# A fitted model's guesses (not calculations)

With ML-r2SCAN, we obtain for Mg2NbN3 in C2/c a Fröhlich coupling constant α for holes of 1.21.

With ML-r²SCAN+rVV10, we obtain for Zr6H9LaS9 in P2_1 a v_l of 5.84 km s⁻¹.